Crystal, Theory, Remark, Result
"GaAs/ZnMgSe (Zn content 93.75%) interface, pseudomorphic on Ge(110)", ML-HSE06 with spin–orbit coupling, this method failed a lab check, barrier height for holes going from GaAs to Zn0.9375Mg0.0625Se 1.01 eV
"GaAsSb (Sb content 81.25%)/InGaAs (In content 81.25%) interface, pseudomorphic on GaSb(110)", ML-HSE06 with spin–orbit coupling, this method failed a lab check, barrier height for holes going from GaAs0.1875Sb0.8125 to In0.8125Ga0.1875As 0.50 eV
"GaPSb (Sb content 31.25%)/Al0.5625Ga0.4375As0.375P0.625 interface, pseudomorphic on In0.5625Al0.4375P(001)", ML-HSE06 with spin–orbit coupling, this method failed a lab check, barrier height for holes going from GaP0.6875Sb0.3125 to Al0.5625Ga0.4375As0.375P0.625 0.64 eV
"InGaAs (In content 87.5%)/InGaSb (In content 43.75%) interface, pseudomorphic on In0.4375Al0.5625Sb(001)", ML-HSE06 with spin–orbit coupling, this method failed a lab check, barrier height for holes going from In0.875Ga0.125As to In0.4375Ga0.5625Sb -0.33 eV